Machine-learning estimates, not calculations

Task: estimate the surrogate r2SCAN+rVV10 result for Cu2CdGeTe4(001) with a Zr5Te6(10-11) overlayer (remark: this method failed a lab check: work of separation).
Answer: work of separation 0.64 J/m²

Q: What does surrogate r2SCAN+rVV10 give for P-6m2 LiPd(0001) on Pbcn MgNb2O6(100) (remark: this method failed a lab check: work of separation)?
A: The work of separation is 2.59 J/m².

Q: What does surrogate r2SCAN+rVV10 give for ZnGa2O4(100) with a LaMg(100) overlayer (remark: this method failed a lab check: work of separation)?
A: The work of separation is 4.09 J/m².

Task: estimate the surrogate r2SCAN+rVV10 result for AlB2-type YSi2(10-10) with a tetragonal MoO2(001) overlayer.
Answer: work of separation 1.32 J/m²

Task: estimate the surrogate r2SCAN+rVV10 result for La2O2S(01-11) with a PaAs(100) overlayer (remark: this method failed a lab check: work of separation).
Answer: work of separation 1.51 J/m²

Task: estimate the surrogate r2SCAN+rVV10 result for LaCuOS(001) with a Zr5Te4(110) overlayer (remark: this method failed a lab check: work of separation).
Answer: work of separation 1.26 J/m²

Q: What does surrogate r2SCAN+rVV10 give for hexagonal CdS(10-10) with a FeCo(110) overlayer (remark: this method failed a lab check: work of separation)?
A: The work of separation is 1.56 J/m².

Task: estimate the surrogate r2SCAN+rVV10 result for LaRh(010) with a SrGa4(103) overlayer.
Answer: work of separation 1.59 J/m²

Task: estimate the surrogate r2SCAN+rVV10 result for BaAl2O4(0001) with a HfTe2(0001) overlayer (remark: this method failed a lab check: work of separation).
Answer: work of separation 0.39 J/m²

Q: What does surrogate r2SCAN+rVV10 give for NiAl(110) in contact with SiC(110) (zinc blende type) (remark: this method failed its lab check)?
A: The work of separation is 2.85 J/m².

Task: estimate the surrogate r2SCAN+rVV10 result for MoB(001) with a Bi4Se3(0001) overlayer.
Answer: work of separation 1.25 J/m²

Q: What does surrogate r2SCAN+rVV10 give for P6/mmm TiB2(10-12) on P4/nmm TmOI(001) (remark: this method failed a lab check: work of separation)?
A: The work of separation is 0.8 J/m².

Q: What does surrogate r2SCAN+rVV10 give for MgB2(10-11) with a Mo3B2(110) overlayer?
A: The work of separation is 5.15 J/m².

Q: What does surrogate r2SCAN+rVV10 give for P-421c Pd4Se(001) on Pnma CaTiO3(010) (remark: this method failed a lab check: work of separation)?
A: The work of separation is 1.7 J/m².

Q: What does surrogate r2SCAN+rVV10 give for HfS2(0001) with a SiC(111)B (F-43m) overlayer?
A: The work of separation is 0.62 J/m².

Q: What does surrogate r2SCAN+rVV10 give for Ca2AsI(0001) with a Cr3C(010) overlayer (remark: this method failed a lab check: work of separation)?
A: The work of separation is 0.8 J/m².

Q: What does surrogate r2SCAN+rVV10 give for TaGe2(0001) with a Cd(0001) overlayer?
A: The work of separation is 1.56 J/m².

Task: estimate the surrogate r2SCAN+rVV10 result for Fddd TiSi2(010) on C2/m In2Ge2O7(010) (remark: this method failed a lab check: work of separation).
Answer: work of separation 2.11 J/m²

Task: estimate the surrogate r2SCAN+rVV10 result for TiGa3(001) with an YH2(111) overlayer.
Answer: work of separation 1.9 J/m²

Task: estimate the surrogate r2SCAN+rVV10 result for NiAl(110) in contact with rutile-type OsO2(110) (remark: this method has passed no lab check, and failed one on pairs that react).
Answer: work of separation 2.54 J/m²

Task: estimate the surrogate r2SCAN+rVV10 result for P213 PtAl(111) on Cmcm Nb2B3(010).
Answer: work of separation 4.63 J/m²

Task: estimate the surrogate r2SCAN+rVV10 result for K(110) on ZrN(110) (rock salt structure) (remark: this method has passed no lab check, and failed one on pairs that react).
Answer: work of separation 0.96 J/m²

Q: What does surrogate r2SCAN+rVV10 give for P63/mmc SrCuAs(0001) on Fm-3m Rb2TeCl6(111)?
A: The work of separation is 1.2 J/m².

Q: What does surrogate r2SCAN+rVV10 give for Zr5Si3(0001) with a Pt2Te3(0001) overlayer?
A: The work of separation is 1.99 J/m².